Estimates for ideal, clean interfaces

Calculations on Au(001) on TiN(110) (rock salt structure) with ML-estimated r2SCAN+rVV10 (remark: this method has passed no lab check, and failed one on pairs that react) yield a work of separation of 2.32 J/m². With ML-estimated r2SCAN+rVV10, we obtain for a BaPd(010)/LaAsTe(101) stack (remark: this method failed a lab check: work of separation) a work of separation of 0.82 J/m².